Rb2Nb3TlCo2O12 (space group C2), temperature: 300 | ML-r2SCAN meta-GGA | mean lattice thermal conductivity with one isotope of each element at 300 K by the Boltzmann equation in r2SCAN 1.48 W/(m K)
ordered Cu3Ta0.2Nb0.8S4 (space group P-4), Zr dopant on a Nb site | an ML model of the study of a defect (r2SCAN, against HSE06's band edges, with one trapped carrier's self-interaction removed) (remark: further charges may be stable) | defect's formation energy in mid-gap, under the growth that favours it 0.69 eV
V(110) contact to 1L-InSe | ML-r2SCAN+rVV10 | unrelaxed work of separation 4.69 J/m²
ordered Hf0.5Zr1.5Sb (space group P-4m2) | ML-r2SCAN meta-GGA | predicted band gap 0.00 eV
CuPd(110)/rock salt-type CaO(001) | ML-r2SCAN+rVV10 with HSE06 band edges | electron barrier 3.01 eV
Na2O2 (space group C2/m) | ML-r2SCAN meta-GGA | predicted band gap 2.67 eV
ZnH23C29N11O9 (space group C2) | ML-r2SCAN+rVV10 | shear modulus 6.5 GPa
InAlP (In content 50%)/GaAs heterostructure, coherently strained to (001)-oriented Si | ML-HSE06 + spin-orbit coupling (remark: this method failed a lab check) | electron barrier from the first layer into the second 0.15 eV
amorphous Y55Al39Si6 oxide | ML-HSE06 hybrid DFT (remark: a learned potential made the glass) | predicted gap with tail states 5.19 eV
CuBe3O4 (space group I41/acd) | ML-r2SCAN+U+rVV10 | shear modulus 107 GPa
TiMoGaC (space group P63mc) | ML-r2SCAN meta-GGA | bulk modulus 186 GPa
ZnGa2O4 (space group Imma), F dopant on an O site | ML-HSE06 hybrid DFT (remark: further charges may be stable) | transition level above valence band (+1/0) 3.38 eV
K2Mg3Te4 (space group Pm) | ML-r2SCAN+rVV10 (remark: without LO-TO splitting) | highest zone-center phonon 310 cm⁻¹
amorphous Mo57Ba34Hf9 oxide | ML-r2SCAN with HSE06's shift (remark: a learned potential made the glass; this method failed a lab check) | predicted Tauc gap 4.35 eV
In0.75Al0.1875Ga0.0625As0.75Sb0.25/InAlAs (In content 93.75%) heterostructure, coherently strained to (001)-oriented InP | ML-HSE06 + spin-orbit coupling (remark: this method failed a lab check) | hole barrier from the first layer into the second 0.23 eV
Cu(001)/FeB-type TiB(101) | ML-r2SCAN+rVV10 (remark: this method failed a lab check) | work of separation 3.54 J/m²